Estimates from a network trained on simulations for possibly hypothetical materials (not first-principles results):

With ML-r²SCAN, we obtain for LaZrTiIr2 [I-4m2] a C13 of 114 GPa. Calculations on LaCo4Ag [P-6m2] with ML-r²SCAN yield a C13 of 77 GPa. With ML-r2SCAN+U, we obtain for NiFeV(PO4)2F2 [P-1] a C13 of 80 GPa. Calculations on Ag1 Ge4 Pt1 Y2 [No. 38] with ML-r²SCAN yield a C13 of 77 GPa. Calculations on Co1 Hf3 Si5 Y4 [No. 189] with ML-r²SCAN yield a C13 of 57 GPa. With ML-r2SCAN+rVV10, we obtain for Al2 Te6 Zr1 [No. 12] a C13 of 12 GPa. With ML-r²SCAN, we obtain for Fe3 Ir3 Mn1 Mo8 Rh1 [No. 82] a C13 of 188 GPa. Calculations on Ba9 N2 Sn3 [No. 164] with ML-r²SCAN yield a C13 of 14 GPa. Calculations on Ag4 Mg8 Pt7 Zn10 [No. 189] with ML-r²SCAN yield a C13 of 82 GPa. With ML-r²SCAN, we obtain for Hf6NiSn2 [P-62m] a C13 of 99 GPa. Calculations on Al4 Ge2 Rh1 Sn1 [No. 166] with ML-r²SCAN yield a C13 of 53 GPa. With ML-r²SCAN, we obtain for Zn3Ir [Pmm2] a C13 of 107 GPa. Calculations on Cu1 Ga1 Ni1 Pd1 [No. 47] with ML-r²SCAN yield a C13 of 153 GPa. Calculations on Ca2 Ga3 La5 Sn13 Sr1 [No. 194] with ML-r²SCAN yield a C13 of 31 GPa. With ML-r²SCAN, we obtain for Au1 Ru1 Ta1 [No. 129] a C13 of 169 GPa. With ML-r²SCAN, we obtain for SrNiCu4 [P-6m2] a C13 of 70 GPa. With ML-r²SCAN, we obtain for In5BiSe [P-1] a C13 of 27 GPa. Calculations on Pd1 Sc6 Zn5 [No. 71] with ML-r²SCAN yield a C13 of 49 GPa. With ML-r²SCAN, we obtain for Sn1 Ta2 V1 [No. 131] a C13 of 110 GPa. With ML-r²SCAN, we obtain for Fe1 Ga10 Sm3 [No. 47] a C13 of 46 GPa. With ML-r²SCAN, we obtain for Ca2 In9 Sc1 [No. 123] a C13 of 33 GPa. With ML-r²SCAN, we obtain for Sc5ZnCo6B8 [P-3m1] a C13 of 73 GPa. Calculations on Ag1 C2 O4 [No. 122] with ML-r2SCAN and HSE06 yield a C13 of 29 GPa. With ML-r²SCAN, we obtain for Ge1 O6 Rh1 Ta1 [No. 102] a C13 of 173 GPa.